Machine-learning estimates for possibly hypothetical materials (not calculations)

When amorphous Hf72Zr18La10 oxide is calculated with ML-r²SCAN+rVV10 (remark: a learned potential made the glass), the mass density ρ_m is 8.42 g/cm3. When Ca(111) in contact with SrO-ended SrTiO₃(001) is calculated with ML-r²SCAN+rVV10 with HSE06 band edges, the barrier height Φ_Bn is 0.07 eV. We ran ML-DFT-r2SCAN on monoclinic Sc₆Mn₂CoSe₁₂ (space group #12) and found that its valence-band hole effective mass is 1.36 mₑ. We ran ML-DFT-r2SCAN on Gd9InGa2Fe3S21 (space group Cm) and found that its valence-band hole effective mass is 9.1 mₑ. When amorphous Ag–Te–Se–S (27 at.% Ag, 41 at.% Te, 18 at.% Se and 14 at.% S) is calculated with ML-r²SCAN+rVV10 (remark: a learned potential made the glass), the mass density ρ_m is 6.23 g/cm3. When monoclinic CBi₂ (space group #7) is calculated with ML-r²SCAN+rVV10, the predicted bandgap is 0.00 eV. When the NaTa₀.₅Sb₀.₅O₃/SrZr₀.₅Sn₀.₅O₃ heterojunction, pseudomorphic on Ba₀.₅Ca₀.₅HfO₃(001) is calculated with an ML model of a dielectric-dependent hybrid with spin–orbit coupling (remark: this method failed a lab check), the E_v(NaTa₀.₅Sb₀.₅O₃) - E_v(SrZr₀.₅Sn₀.₅O₃) is 0.30 eV. When amorphous HfZrTaOx (Hf:Zr:Ta = 58:38:4) is calculated with ML-DFT-r2SCAN (remark: a learned potential made the glass), the static dielectric constant is 21.2.